Estimates, from a fitted model

# ML-estimated electron effective mass [m₀]; ML-estimated Debye characteristic temperature [K]
Zn$_{3.13}$Cd$_{0.87}$O$_4$ [F$\bar{4}$3m, #216] = 0.194 360
Br2O5 = 1.64 220
ZnGdGeAs$_3$ = 0.302 270
Cs$_{0.83}$Fe$_{1.72}$SeS = 8.8 190
Zn$_{0.27}$Mn$_{0.73}$S = 1.60 290
Ga$_3$Al$_4$N$_7$ = 0.301 770
ZnSr$_2$As$_2$ [Ibam, #72] = 0.290 270
chalcopyrite SnMnAs$_2$ = 0.226 230
Ge$_{0.0375}$Al$_{1.7}$Cd$_{1.15}$Sn$_{0.1125}$O$_4$ = 0.404 470
Pd$_3$In$_2$Rb$_2$Y$_6$S$_{16}$ = 1.00 250
SmHoS$_3$ = 0.67 280
NbTiEuO$_6$ = 14.5 470
Ba$_3$N$_2$ [Ia$\bar{3}$, #206] = 0.350 170
Cr$_{0.5}$W$_{0.5}$Si$_2$ = 0.57 690
KBeSb = 0.453 280
Ti$_{0.0997}$Ge$_{0.8973}$O = 1.30 360
Sn$_{1.85}$In$_{0.15}$S$_3$ = 0.70 220
Cd0.725Sr0.725In1.1Sn0.45O4 = 0.266 380
HgCsP = 0.168 150
TlO = 0.56 160
Cs10K5As9Sn3 = 0.366 140
WK$_4$Se$_3$O$_{14}$ = 1.40 250
KCsS [Pnma, #62] = 0.366 160
Rh$_3$KBr$_{10}$ = 2.62 140
ZnFeInO$_4$ [R$\bar{3}$m, #166] = 2.72 480
Zn$_3$Te$_3$MoSe$_2$ = 1.07 210
Cd$_{1.15}$Ho$_{0.34}$In$_{1.36}$Sn$_{0.15}$O$_4$ = 0.240 360